Approximate values: calculated results with some random noise added.

Method: approximate DFT (r2SCAN); property: solute energy difference (germanium interior minus silicon interior); structure: substitutional Sb on Ge or Si sites at the Ge/Si(001) interface (1.69×10¹⁴/cm²); value: about 0.14 eV.
The approximate r²SCAN+rVV10 with HSE06 band edges prediction for the Φ_Bn of monolayer Bi2Se3 on Co(10-10) (remark: the sheet didn't stay whole; this method failed a lab check: a barrier's change between two contacts, against spectra) is -0.6 eV.
Checked the approximate hybrid DFT (HSE06) pairing energy (isolated defects minus complex) for neutral pair from neutral constituents for Zn on Si's site next to a vacancy of Si in diamond cubic Si (Fd-3m) and got 2.24 eV.
Estimated valence-band offset (AlN minus GaN) for the AlN-on-GaN(0001) heterointerface (approximate DFT (r2SCAN)): -0.50 eV.
The table lists the approximate hybrid DFT (HSE06) pairing energy (isolated defects minus complex) for E_F at the VBM for the complex formed by a chlorine substitutional on sulfur and hydrogen at an interstitial site in 2H-WS2 (P63/mmc) as about -0.2 eV.
Approximate DFT (r2SCAN) | the complex formed by substitutional bismuth and carbon at an interstitial site in Si (remark: the host may rearrange around Bi_Si–C_i(0); the host may rearrange around Bi_Si–C_i(-1)) | (0/-) charge transition level above the VBM | about 0.59 eV
For Zr2Ga on an InAlAs2(001) substrate (remark: this method failed its lab check), the approximate r²SCAN with HSE06 band edges Φ_Bp is 0.82 eV.
With exchange and correlation described by approximate DFT (r2SCAN), the interfacial segregation energy relative to bulk GaAs for interfacial In occupying Al or Ga lattice sites in the Al0.5Ga0.5As/GaAs(001) heterostructure (0.78×10¹⁴/cm²) is -0.1 eV.
Evaluating the (4+/3+) charge transition level below the CBM for the complex formed by a carbon substitutional on oxygen and a silicon substitutional on indium in bixbyite In2O3 (Ia-3) (remark: C_O–Si_In(+4) has rearranged away from the named sites; C_O–Si_In(+3) has rearranged away from the named sites) with approximate hybrid DFT (HSE06) gives 0.46 eV.
The approximate DFT (r2SCAN) number for the ΔE relative to the closest pair (lowest found, q = -2, d = 4.84 Å) of the complex formed by a tellurium substitutional on arsenic and the gallium vacancy in CuAu-I ordered GaInAs2 (ordered mixed crystal) is 0.59 eV.
Note that the approximate DFT (r2SCAN) highest transition-state energy among solute hops for Cd migration by the vacancy mechanism in ZnSe (F-43m, zinc-blende, on Zn's site, paired with a vacancy of Zn, charge -2) is about 1.08 eV.
